# Learned estimates of DFT results

Cu2 Hg1 S2 Se2 Sn1 (C2) was studied in ML-GW (G₀W₀@r2SCAN), where its predicted least direct gap with spin-orbit coupling equals 0.2 eV.
Hf4 S7 Si1 Te3 (P-1) was studied in ML-HSE06, where its predicted least direct gap with spin-orbit coupling equals 1.0 eV.
Within ML-HSE06, Ac1 Rb1 Se2 (R-3m) is found to have a predicted least direct gap with spin-orbit coupling of 3.3 eV.
Mo12 Nb1 O48 Sc7 (P1) was studied in ML-HSE06, where its predicted least direct gap with spin-orbit coupling equals 1.4 eV.
Ac1 H1 Na1 Sb1 (P3m1) was studied in ML-HSE06, where its predicted least direct gap with spin-orbit coupling equals 2.1 eV.
Ge1 S2 (Fd-3m) was studied in ML-r2SCAN, where its predicted least direct gap with spin-orbit coupling equals 1.0 eV.
Within ML-HSE06, ScAgTeS (C2) is found to have a predicted least direct gap with spin-orbit coupling of 1.6 eV.
Within ML-r2SCAN+rVV10, Y2TeSeS (C2/m) is found to have a predicted least direct gap with spin-orbit coupling of 1.8 eV.
Within ML-r2SCAN, O10 Si3 Sn2 (Cmm2) is found to have a predicted least direct gap with spin-orbit coupling of 3.3 eV.
Cd1 Hg1 S2 (Pnma) was studied in ML-HSE06, where its predicted least direct gap with spin-orbit coupling equals 1.4 eV.
Pb1 Rb2 Se4 Zn2 (C2/m) was studied in ML-r2SCAN+rVV10, where its predicted least direct gap with spin-orbit coupling equals 1.7 eV.
Within ML-r2SCAN, Bi1 O6 Ra2 Sc1 (Fm-3m) is found to have a predicted least direct gap with spin-orbit coupling of 2.2 eV.